Estimated by a model fitted to DFT

## SiO2 [P3221], P migration by the interstitial mechanism, α-quartz, charge +5
surrogate r2SCAN meta-GGA results
migration barrier: 1.94 eV

## 4H-silicon carbide [P63mc], vacancy-assisted diffusion of substitutional bismuth on carbon sites, 2- charge state
ML-estimated HSE06 hybrid DFT results
migration barrier: 4.1 eV

## Ge [Fd-3m], Cl migration by the interstitial mechanism, diamond-cubic, charge -1
ML-r2SCAN meta-GGA results
migration barrier: 1.17 eV

## fluorite-type calcium fluoride [Fm-3m], vacancy-assisted diffusion of substitutional silicon on fluorine sites, neutral charge state
ML-predicted HSE06 hybrid DFT results
migration barrier: 2.06 eV

## diamond-cubic silicon [Fd-3m], vacancy-assisted diffusion of substitutional beryllium on silicon sites, 2+ charge state
ML-HSE06 hybrid DFT results
migration barrier: 1.8 eV

## rutile germanium dioxide [P42/mnm], boron diffusing interstitially, 1+ charge state
surrogate r2SCAN meta-GGA results
migration barrier: 1.32 eV

## polar orthorhombic hafnium oxide [Pca21], vanadium diffusing interstitially, 3+ charge state
ML-estimated r2SCAN meta-GGA results
migration barrier: 2.5 eV

## wurtzite gallium nitride [P63mc], tellurium diffusing interstitially, neutral charge state
estimated r2SCAN meta-GGA results
migration barrier: 1.24 eV

## rutile titanium dioxide [P42/mnm], vacancy-assisted diffusion of substitutional yttrium on titanium sites, 5- charge state
ML-r2SCAN meta-GGA results
migration barrier: 1.96 eV

## zinc-blende gallium antimonide [F-43m], vacancy-assisted diffusion of substitutional titanium on gallium sites, 1+ charge state
ML-estimated HSE06 hybrid DFT results
migration barrier: 1.79 eV

## La2O3 [P-3m1], C migration by the interstitial mechanism, hexagonal, charge 0
surrogate r2SCAN meta-GGA results
migration barrier: 1.58 eV

## rutile tin dioxide [P42/mnm], vacancy-assisted diffusion of substitutional carbon on oxygen sites, 2+ charge state
ML-HSE06 hybrid DFT results
migration barrier: 2.19 eV

## bulk 2H-tungsten diselenide [P63/mmc], arsenic diffusing interstitially, 3+ charge state
ML-estimated r2SCAN meta-GGA results
migration barrier: 1.52 eV

## tetragonal zirconia [P42/nmc], lutetium diffusing interstitially, 1+ charge state
ML-predicted HSE06 hybrid DFT results
migration barrier: 1.81 eV

## wurtzite aluminum nitride [P63mc], lutetium diffusing interstitially, 3+ charge state
ML-estimated r2SCAN meta-GGA results
migration barrier: 1.57 eV

## wurtzite beryllium oxide [P63mc], tellurium diffusing interstitially, 2- charge state
surrogate HSE06 hybrid DFT results
migration barrier: 2.39 eV

## Nb [Im-3m], Ca migration by the vacancy mechanism, bcc, on Nb's site, paired with a vacancy of Nb
ML-predicted r2SCAN meta-GGA results
migration barrier: 1.21 eV

## zinc-blende ZnSe [F-43m], bromine diffusing interstitially, 3+ charge state
estimated r2SCAN meta-GGA results
migration barrier: 1.09 eV

## InGaZnO4 [P2/m], As migration by the interstitial mechanism, ordered crystalline, charge -1
surrogate r2SCAN meta-GGA results
migration barrier: 0.89 eV

## YF3 [Pnma], As migration by the interstitial mechanism, orthorhombic, charge +5
surrogate HSE06 hybrid DFT results
migration barrier: 2.12 eV

## wurtzite zinc oxide [P63mc], vacancy-assisted diffusion of substitutional nitrogen on oxygen sites, 3+ charge state
surrogate HSE06 hybrid DFT results
migration barrier: 1.55 eV

## bixbyite yttrium oxide [Ia-3], nickel diffusing interstitially, 1+ charge state
ML-predicted r2SCAN meta-GGA results
migration barrier: 0.92 eV

## Cu2O [Pn-3m], Ru migration by the interstitial mechanism, cuprite, charge 0
surrogate r2SCAN meta-GGA results
migration barrier: 0.76 eV

## garnet YAG [Ia-3d], vacancy-assisted diffusion of substitutional sulfur on oxygen sites, 2+ charge state
surrogate r2SCAN meta-GGA results
migration barrier: 1.73 eV

## bixbyite scandium oxide [Ia-3], manganese diffusing interstitially, 1+ charge state
surrogate r2SCAN meta-GGA results
migration barrier: 0.97 eV

## InP [F-43m], Cr migration by the interstitial mechanism, zinc-blende, charge 0
surrogate r2SCAN meta-GGA results
migration barrier: 0.89 eV

## tetragonal tin monoxide [P4/nmm], silicon diffusing interstitially, 2+ charge state
ML-estimated r2SCAN meta-GGA results
migration barrier: 0.99 eV

## ordered zinc-blende SiGe [F-43m], zirconium diffusing interstitially, 2+ charge state
estimated r2SCAN meta-GGA results
migration barrier: 1.92 eV

## zinc-blende gallium phosphide [F-43m], vacancy-assisted diffusion of substitutional tantalum on gallium sites, 1- charge state
ML-estimated r2SCAN meta-GGA results
migration barrier: 2.21 eV

## ZrSiO4 [I41/amd], S migration by the vacancy mechanism, zircon-type, on O's site, paired with a vacancy of O, charge 0
ML-estimated r2SCAN meta-GGA results
migration barrier: 4.01 eV

## corundum alumina [R-3c], gallium diffusing interstitially, 1- charge state
ML-estimated HSE06 hybrid DFT results
migration barrier: 1.69 eV

## rhombohedral yttrium oxyfluoride [R-3m], zirconium diffusing interstitially, 2+ charge state
estimated r2SCAN meta-GGA results
migration barrier: 1.8 eV